Rough figures, taken from calculations and perturbed at random

Q: What does approximate HSE06 give for Ga on the Al site next to Ga at an Al site in α-Al2O3?
A: The thermodynamic charge transition level (+1/0) from the valence band is 0.05 eV.

Q: What does approximate HSE06 give for tantalum at a zirconium site in monoclinic ZrO2 [P21/c]?
A: The E(+1/0) − E_VBM is 4.81 eV.

Task: estimate the approximate HSE06 result for a B atom occupying a Si site beside a B atom occupying a C site in β-SiC.
Answer: location of ε(0/-1) above the valence band edge 1.84 eV

Q: What does approximate HSE06 give for the 1NN complex of Be at a site normally held by B with substitutional Be on the B site in cubic BN?
A: The ε(-1/-2) − E_V is 1.21 eV.